Machine-learning estimates, not calculations

| Compound | Theory | Remark | Work of separation [J m-2] |
|---|---|---|---|
| PtSn(10-11) grown on NdGa2(10-12) | estimated r2SCAN+rVV10 | - | 2.8 |
| SrNbO3(101) grown on CoSn(10-10) | estimated r2SCAN+rVV10 | - | 2.1 |
| Rh(001) coating on K-terminated KMgF3(001) | estimated r2SCAN+rVV10 | this method failed a lab check: a work of adhesion's change between two substrates | 0.4 |
| Lu(0001) grown on TiSi2(111) [Fddd] | estimated r2SCAN+rVV10 | - | 3.2 |
| Ir(111) grown on LaRhO3(100) | estimated r2SCAN+rVV10 | this method failed a lab check: work of separation | 2.6 |
| HoHg(111) grown on TiIr3(100) | estimated r2SCAN+rVV10 | - | 4 |
| Au2O3(110) grown on LaAsTe(001) | estimated r2SCAN+rVV10 | - | 3.1 |
| TbMg(110) grown on NaInS2(10-14) | estimated r2SCAN+rVV10 | this method failed a lab check: work of separation | 1.6 |
| LaRh2(110) grown on ZrGe2(010) | estimated r2SCAN+rVV10 | - | 3.5 |
| Cr(110) grown on Pd3S(001) | estimated r2SCAN+rVV10 | - | 3.6 |
| HfB12(100) grown on HfSi(210) | estimated r2SCAN+rVV10 | - | 3.5 |
| B13C2(0001) grown on LaOBr(001) | estimated r2SCAN+rVV10 | this method failed a lab check: work of separation | 0.4 |
| F-43m GaSb(111)A on P63/mmc MnTe(0001) | estimated r2SCAN+rVV10 | - | 1.1 |
| Ir3Si4(100) grown on LiF(100) | estimated r2SCAN+rVV10 | this method failed a lab check: work of separation | 0.4 |
| YCuO2(11-22) grown on PbZrO3(001) | estimated r2SCAN+rVV10 | - | 1.4 |
| Y2BiO2(001) grown on V3B4(001) | estimated r2SCAN+rVV10 | - | 2.6 |
| SiC(110) [F-43m] grown on CuRhO2(10-14) | estimated r2SCAN+rVV10 | - | 3.8 |
| Ta(110) grown on CuAl2(101) | estimated r2SCAN+rVV10 | - | 3.8 |
| V5Si3(110) grown on Si3Ge(112) [diamond structure (110)] | estimated r2SCAN+rVV10 | this method failed a lab check: work of separation | 3.4 |
| TaSb2(10-1) grown on PtTe2(0001) | estimated r2SCAN+rVV10 | - | 0.4 |
| Pm-3m RbAu(110) on Pbam Bi2Al4O9(010) | estimated r2SCAN+rVV10 | - | 0.7 |
| TaTe2(20-1) grown on VRh3(111) | estimated r2SCAN+rVV10 | - | 1.7 |
| As(0001) grown on CuGaS2(110) | estimated r2SCAN+rVV10 | this method failed a lab check: work of separation | 0.3 |
| ScAl3(111) grown on monoclinic MoO2(10-1) | estimated r2SCAN+rVV10 | - | 2.8 |
| P63/mmc Ti2AlN(0001) on I-42m Cu2CdSnTe4(001) | estimated r2SCAN+rVV10 | this method failed a lab check: work of separation | 2.7 |
| ScPt(110) grown on ThOTe(001) | estimated r2SCAN+rVV10 | this method failed a lab check: work of separation | 0.8 |
| K(110) grown on Pd3S(001) | estimated r2SCAN+rVV10 | - | 1.5 |
| LaCu2(10-11) grown on Pb2ZrTiO6(100) [perovskite (110)] | estimated r2SCAN+rVV10 | this method failed a lab check: work of separation | 2.1 |
| SrCO3(100) grown on Na3P(0001) | estimated r2SCAN+rVV10 | - | 0.8 |
| Ga(111) grown on Ti2GaN(0001) | estimated r2SCAN+rVV10 | - | 3.9 |
| ZrH2(112) grown on BaBr2(100) | estimated r2SCAN+rVV10 | this method failed a lab check: work of separation | 0.7 |
| NaHoS2(0001) grown on cubic C(111) | estimated r2SCAN+rVV10 | - | 0.5 |